Predictions of a model fitted to DFT for real and hypothetical materials (not simulated directly)

Formula & Space group & Theory & Remark & Result \\
\hline
Bi2ZrO5 & C2 & ML-HSE & - & estimated least direct gap 3.47 eV \\
CrRu₂Ir & #63 & ML-r²SCAN & - & formation energy with spin-orbit coupling -0.08 eV/atom \\
Cs₄Ta₂BeCu₂Se₈S & #4 & ML-r²SCAN + spin-orbit coupling & - & conduction spin splitting coefficient α 0.1147 eV Å \\
Hf3Zr2Sc6Si5 & C2/m & ML-r²SCAN & - & interband ε2 (3 eV) 13.3 \\
Sc₇Hf₃Te₁₂ & #147 & ML-r²SCAN+rVV10 & - & magnetic moment 0.001 μB/atom \\
KVO₃ & #62 & ML-r²SCAN & - & electron polaron mass 14.0 m_e \\
BaPd₂GeSe₂S₂ & #42 & ML-r²SCAN+rVV10 shifted to the HSE06 gap & - & birefringence at 589 nm 0.67 \\
BaSrNb₄TePS₂₀ & #7 & ML-r²SCAN+rVV10 shifted to the HSE06 gap & - & refractive index at long wavelengths 2.58 \\
CaIrIn₃Ga & #51 & ML-r²SCAN & - & reflectance (650 nm) 59.5 % \\
ThCoSi & #217 & ML-r²SCAN & - & Curie Weiss temperature 131 K \\
MoAl5 on AlGaAs2(110) & - & ML-r²SCAN with HSE06 band edges & this method failed a lab check & hole barrier 0.91 eV \\
(101)-oriented Zn₂GeO₄ surface & #121 & ML-r²SCAN & - & tensile surface stress averaged over directions -0.63 N/m \\